1. As7BiO29Si5 [Cmmm]: ML-r2SCAN+rVV10 electron band mass 0.47 m0